Sc4CTeSe2 in P2/m, monoclinic | ML-r2SCAN | perceptual lightness L* 60.7
Ga2Ag4Ba in Cmmm, orthorhombic | ML-r2SCAN | perceptual lightness L* 82.6